ML estimates for real and hypothetical materials (not calculations):

film of rhombohedral CuFeO₂(112̄0) on orthorhombic KNbO₃(010) by ML-r2SCAN+rVV10 (remark: this method failed a lab check) → work of separation 1.12 J/m²
film of β-PbF₂(111) on orthorhombic Ta₃N₅(001) by ML-r2SCAN+rVV10 (remark: this method failed a lab check) → work of separation 1.36 J/m²
Fm-3m Au(110) on I4/mmm Bi2O2Se(103) by ML-r2SCAN+rVV10 (remark: this method failed a lab check) → work of separation 1.08 J/m²
film of hexagonal NbN(101̄0) on SiO₂(101) [P4₁2₁2] by ML-r2SCAN+rVV10 (remark: this method failed a lab check) → work of separation 1.80 J/m²
film of tetragonal HfSiS(001) on orthorhombic SrCaGe(100) by ML-r2SCAN+rVV10 (remark: this method failed a lab check) → work of separation 0.76 J/m²
film of monoclinic SrNb₂O₆(101) on cubic InP(100), coincidence cell 3 by ML-r2SCAN+rVV10 (remark: this method failed a lab check) → work of separation 0.79 J/m²
film of tetragonal SnO(001) on β-PbF₂(110), coincidence cell 2 by ML-r2SCAN+rVV10 (remark: this method failed a lab check) → work of separation 0.26 J/m²
film of chalcopyrite MgGeP₂(001) on cubic Y₃Al₅O₁₂(100) by ML-r2SCAN+rVV10 (remark: this method failed a lab check) → work of separation 1.57 J/m²
film of cubic Si(110) on pyrochlore Ca₂Nb₂O₇(110) by ML-r2SCAN+rVV10 (remark: this method failed a lab check) → work of separation 1.13 J/m²
R-3m Bi2Te3(0001) on Fd-3m Ge(100), fit 2 by ML-r2SCAN+rVV10 (remark: this method failed a lab check) → work of separation 0.60 J/m²
film of cubic LiBr(110) on tetragonal Cu₂ZnSiTe₄(103) by ML-r2SCAN+rVV10 (remark: this method failed a lab check) → work of separation 0.36 J/m²
P3121 GaPO4(10-10) on Cm AlGa3N4(010) [wurtzite (11-20)] by ML-r2SCAN+rVV10 (remark: this method failed a lab check) → work of separation 1.02 J/m²